Estimates for ideal, clean interfaces

- K(110)/HfC(110) interface: estimated r2SCAN+rVV10 (remark: this method has passed no lab check, and failed one on pairs that react) interface separation energy 1.17 J m⁻²